Surrogate-model predictions

Compound	Method	Remark	Work of interfacial separation [J m-2]
half-Heusler TmNiSb (110) with an orthorhombic ScSi (010) overlayer	surrogate r2SCAN+rVV10	this method failed a lab check: work of separation	2.16
tetragonal Mo2B (001) with a hexagonal WN (10-10) overlayer	surrogate r2SCAN+rVV10	-	3.56